Estimates, from a fitted model

# ML-estimated energy gap [eV]
Rb2Ge2S5 | 3.0
In3Au8N11 | 0.9
ZrEuLi10Sb3S13 | 1.7
In2.8Tl1.2Se3 | 0.9
Zr0.98Cd0.02O2 | 5.4
Sb1.93Cr0.07Te3 | 0.26
ZrS1.92Se0.08 | 1.7
InTe0.5Se0.5 (I4/mcm) | 0.46
Sn2CrTlS6 | 1.2
KAs2I3O13 | 3.9
Zr0.93Cu0.07O2 (P4_2/nmc) | 3.7
CuMn2Sr2O2S2 | 2.0
WZnCaBaO6 | 3.6
TlYbTe2 | 0.8
MgNa2SbBr7 | 3.0
Sb2S2.63Se0.37 | 1.5
Fe2Hg3SO9 | 2.4
CsZn0.11W1.89O6 | 3.3
CuCo0.01La0.99O2.012 | 3.2
Ga1.65Cu0.6S2.4 | 2.4
CuSe1.37SbS1.63Pb | 1.0
Ba0.4Hg0.6Li2SnS4 (I-42m) | 2.4
K3Si3AgSe8 | 2.5
SnO1.8S0.2 | 3.0